Surrogate-model predictions

[estimated HSE06] alpha-quartz SiO2 (space group P3221), nearest-neighbour pair of one Be atom in place of a host Si atom and the K_i defect: association energy for Be_Si(-2) + K_i(+1) → Be_Si–K_i(-1) = 2.84 eV
[ML-r2SCAN] LaAlO3, B on interstitial sites in charge state -1, rhombohedral: migration barrier = 1.77 eV
[estimated HSE06] zinc-blende BAs, nearest-neighbor pair of Ta in place of one B atom and a N_As substitution: binding energy (positive if they attract) (N_As(0) + Ta_B(+2) → N_As–Ta_B(+2)) = 0.86 eV
[ML-predicted HSE06] C-type Y2O3, K at an interstitial site and the Sn-on-Y substitution on neighbouring sites (remark: shallow levels aren't counted): transition level above valence band (-1/-2) = 5.2 eV